Rough figures, taken from calculations and perturbed at random

approximate HSE06 gives C at a Si site next to a Cu_i interstitial in diamond cubic Si a binding energy of the complex formed via C_Si(0) + Cu_i(+1) → C_Si–Cu_i(+1) of -0.16 eV. approximate HSE06 predicts that the Hf vacancy beside F on the O site in hafnon, HfSiO4 (remark: the host may rearrange around F_O–v_Hf(+2); a lower state of F_O–v_Hf(+2) may be missing; the host may rearrange around F_O–v_Hf(+1)) has an energy of the +2/+1 transition above the valence band top of 1.11 eV. approximate HSE06 gives O at a N site next to Zn at an Al site in wurtzite AlN (space group P63mc) a binding energy, neutral complex from neutral partners of 6.07 eV. approximate HSE06 predicts that the 1NN complex of Ta on the Zr sublattice with La substituting for Zr in m-ZrO2 has a binding energy (positive if they attract) (between neutral defects) of 4.54 eV. approximate HSE06 gives a nearest-neighbor pair of an extra, interstitial H atom and the P vacancy in zinc-blende GaP (remark: v_P–H_i(-2) can rearrange into a lower defect; v_P–H_i can rearrange into a lower defect) a E(-1/-2) − E_VBM of 1.37 eV. approximate HSE06 predicts that hafnium at a germanium site next to a H_i interstitial in quartz-type GeO2 has a neutral complex dissociation energy of 0.03 eV. approximate HSE06 gives Be on Ga's site next to Li on Ga's site in wurtzite GaN a E_C − ε(-2/-3) of 0.68 eV. approximate HSE06 predicts that a Ga_Si substitution next to interstitial H in zinc-blende SiGe (space group F-43m) (an ordered alloy) has a binding energy of the -2 complex of -0.43 eV. approximate HSE06 predicts that the Si_La-Sr_La pair in hexagonal La2O3 has a location of ε(+1/0) above the valence band edge of 0.56 eV. approximate HSE06 gives the P_Si-Ti_Si complex in 4H-SiC a binding energy (positive if they attract) (Fermi level at the conduction band's bottom) of 0.62 eV. approximate HSE06 predicts that a complex of an extra O atom between lattice sites and P on the Si sublattice at nearest-neighbour separation in β-Si3N4 has an energy lowering upon pairing, P_Si(+1) + O_i(-1) → P_Si–O_i(0) of 1 eV. approximate HSE06 gives Cu on Ga's site next to In on Ga's site in zinc-blende GaAs a binding energy (positive if they attract) (between neutral defects) of 0.07 eV. approximate r2SCAN gives interstitial Br atoms carrying total charge -1 in SrTiO3 (space group I4/mcm) (tetragonal) (remark: r2SCAN's barrier changed by +0.34 eV from the smaller supercell to the larger, so it may not be converged in the cell's size) a diffusion barrier (in all three dimensions) of 2.01 eV. approximate HSE06 gives Bi on the Ge sublattice immediately neighbouring S on the Ge sublattice in diamond-cubic Ge (space group Fd-3m) a stabilization energy of the pair in Bi_Ge(+1) + S_Ge(0) → Bi_Ge–S_Ge(+1) of 1.23 eV. approximate HSE06 gives an empty O lattice site paired with one Y atom in place of a host Hf atom at nearest-neighbour distance in HfZrO4 (space group Pc) (an ordered alloy) a defect-pair binding energy for Y_Hf(-1) + v_O(+1) → Y_Hf–v_O(0) of 0.67 eV. approximate HSE06 predicts that a Zn_In substitution beside a fluorine atom occupying an oxygen site in cubic In2O3 (remark: the host may rearrange around Zn_In(+1)) has a binding energy for E_F pinned at the host's own trapped hole's level of 0.14 eV. approximate HSE06 predicts that Li on the Zn sublattice paired with a vacancy left by a missing Zn atom at nearest-neighbour distance in crystalline InGaZnO4, with Ga and Zn ordered in rows has a binding energy (attraction positive) for Li_Zn(-1) + v_Zn(-1) → Li_Zn–v_Zn(-2) of 0.24 eV. approximate HSE06 predicts that S at a C site beside O substituting for C in diamond (remark: O_C–S_C(0) has rearranged away from the named sites; O_C–S_C(-1) has rearranged away from the named sites) has a depth of the 0/-1 level below the CBM of 1.35 eV. approximate HSE06 gives the nearest-neighbour pair of the N-on-O substitution and the Li interstitial in wurtzite ZnO (space group P63mc) an energy gain upon N_O(0) + Li_i(+1) → N_O–Li_i(+1) of -0.18 eV. approximate HSE06 predicts that gallium on the silicon site beside arsenic at a silicon site in α-quartz SiO2 has a 0/-2 thermodynamic level (from VBM) of 5.65 eV. approximate HSE06 gives tin substituting for hafnium next to tantalum on the hafnium site in monoclinic HfO2 (space group P21/c) an energy of the +1/-1 transition above the valence band top of 4.33 eV. approximate r2SCAN predicts that Mg in interstitial configuration in the +2 charge state in bulk 2H-WS2 has a long-range migration barrier (within the (0 0 1) plane) of 1.25 eV. approximate HSE06 predicts that a H interstitial beside Zn on the Al site in corundum (Al2O3) has a transition level above valence band (+1/0) of 0.62 eV. approximate HSE06 predicts that the C_S-Re_Mo complex in 2H-MoS2 (space group P63/mmc) (remark: the donor level of Re_Mo is probably too deep) has an energy gain upon C_S(0) + Re_Mo(+1) → C_S–Re_Mo(+1) of 0 eV.